Surrogate-model predictions

| Formula | Functional | Remark | Result |
|---|---|---|---|
| cubic ScPd3(100) deposited on cubic Fe(110) | surrogate r²SCAN+rVV10 | - | separation work 3.79 J m⁻² |
| Pm-3m MgPd(110) on Fd-3m LaNi2(110) | surrogate r²SCAN+rVV10 | - | separation work 2.52 J m⁻² |
| cubic NbO(100) deposited on cubic BaNbO3(110) | surrogate r²SCAN+rVV10 | - | separation work 2.13 J m⁻² |
| Pm-3m NbO(110) on I41/amd Sn(110) | surrogate r²SCAN+rVV10 | - | separation work 1.97 J m⁻² |
| body-centered cubic Nb(100) deposited on orthorhombic CaBr2(110) | surrogate r²SCAN+rVV10 | this method failed a lab check: work of separation | separation work 0.61 J m⁻² |
| Re(0001) on NiSi(210) (MnP structure) | surrogate r²SCAN+rVV10 | this method has passed no lab check, and failed one on pairs that react | ideal work of separation (W_sep) 3.91 J m⁻² |
| tetragonal NbP(101) deposited on tetragonal Ti3Ge(101) | surrogate r²SCAN+rVV10 | - | separation work 3.89 J m⁻² |
| rhombohedral MoS2(0001) deposited on monoclinic Ta2O5(100) | surrogate r²SCAN+rVV10 | - | separation work 0.4 J m⁻² |
| Pnma Sr3SiO(010) on Fm-3m SrSe(100) | surrogate r²SCAN+rVV10 | - | separation work 0.65 J m⁻² |
| CuAu(101) on LiYF4(112) (scheelite structure) | surrogate r²SCAN+rVV10 | this method failed a lab check: a work of adhesion's change between two substrates | ideal work of separation (W_sep) 0.44 J m⁻² |
| cubic TiRu(110) deposited on fcc Cu(111) | surrogate r²SCAN+rVV10 | - | separation work 3.8 J m⁻² |
| CsCl-type ErMg(111) deposited on cubic CeO2(110) | surrogate r²SCAN+rVV10 | this method failed a lab check: work of separation | separation work 2.55 J m⁻² |